Values estimated by a neural network for materials that may not exist (not simulated directly)

According to ML-r2SCAN, InPd3C4 (P2221, no. 17) has a plasma frequency ω_p of 3.42 eV.
At the ML-r2SCAN+rVV10 level, Rb2ThIBr5 (I4mm, no. 107) shows an estimated band gap of 3.89 eV.
According to ML-HSE06, K3Rb4Si3(BF4)F18 (Imm2, no. 44) has a high-frequency dielectric constant of 1.86.
According to ML-HSE06, C3H10BF4P (P21/m, no. 11) has an estimated band gap of 8.49 eV.